Estimated by a model fitted to DFT

compound  symmetry  case  method  remark  result
wurtzite GaN  P63mc  interstitial C next to interstitial N  ML-predicted DFT-HSE06  shallow levels aren't counted  (0/−) level relative to the valence band maximum 2.83 eV
wurtzite AlN  P6$_3$mc, #186  defect pair of an Al-on-N antisite defect and a Fe-on-Al substitution (AlN–FeAl)  surrogate DFT-HSE06  -  pair binding energy for ($\mathrm{Al_{N}}$–$\mathrm{Fe_{Al}}$)[4+] from $\mathrm{Al_{N}}$[4+] + $\mathrm{Fe_{Al}}$[0] (positive means attraction) 1.69 eV
diamond cubic Si  Fd-3m  interstitial Co next to interstitial Cr  surrogate DFT-HSE06  -  pair binding energy for ($\mathrm{Co_{i}}$–$\mathrm{Cr_{i}}$)[0] from $\mathrm{Co_{i}}$[0] + $\mathrm{Cr_{i}}$[0] (positive means attraction) 0.58 eV
zinc-blende SiC  -  defect pair of a Pd-on-Si substitution and the C vacancy (PdSi–VC)  ML-predicted DFT-HSE06  shallow levels aren't counted  (2+/+) level's depth below the conduction band minimum 2.12 eV
wurtzite BeO  P6$_3$mc, #186  diffusion of the $\mathrm{Na_{Be}}$-$\mathrm{V_{Be}}$ complex, q=-3  surrogate DFT-HSE06  -  migration barrier 2.22 eV
bixbyite In$_2$O$_3$  -  defect pair of a Zn-on-In substitution and the Na interstitial ($\mathrm{Zn_{In}}$–$\mathrm{Na_{i}}$)  ML-estimated DFT-HSE06  shallow levels aren't counted  (+/0) level relative to the valence band maximum 0.43 eV
HfO2  Pca21  B on Hf's site next to interstitial H  surrogate DFT-HSE06  -  pair binding energy for ($\mathrm{B_{Hf}}$–$\mathrm{H_{i}}$)[2+] from $\mathrm{B_{Hf}}$[+] + $\mathrm{H_{i}}$[+] (positive means attraction) 0.99 eV
zinc-blende BAs  F$\bar{4}$3m, #216  diffusion of the $\mathrm{Hf_{B}}$-$\mathrm{V_{B}}$ complex, q=-2  ML-predicted DFT-r2SCAN  -  migration barrier 3.72 eV
zinc-blende ZnS  F-43m  C on S's site next to a vacancy of S  estimated DFT-HSE06  -  pair binding energy for ($\mathrm{C_{S}}$–$\mathrm{V_{S}}$)[0] from $\mathrm{C_{S}}$[2−] + $\mathrm{V_{S}}$[2+] (positive means attraction) 1.96 eV
InGaZnO4  P2/m  Ge on Ga's site next to Ta on Zn's site, an ordered alloy  surrogate DFT-HSE06  -  pair binding energy for neutral pair from neutral constituents (positive means attraction) -0.27 eV
rutile SnO2  P42/mnm  Mo on Sn's site next to Zn on Sn's site  ML-predicted DFT-HSE06  -  pair binding energy for neutral pair from neutral constituents (positive means attraction) 4.71 eV
cubic GaAs  -  defect pair of a Si-on-Ga substitution and a Te-on-As substitution (SiGa–TeAs)  ML-DFT-HSE06  -  pair binding energy for ($\mathrm{Si_{Ga}}$–$\mathrm{Te_{As}}$)[0] from $\mathrm{Si_{Ga}}$[+] + $\mathrm{Te_{As}}$[+] + 2 e⁻ (positive means attraction) -0.25 eV